Learned estimates of DFT results for real and hypothetical materials (not calculations)

Br$_{2}$ClLa$_{2}$N (P$\bar{1}$, no. 2); ML-r2SCAN+rVV10; electron effective mass: 2.07 m0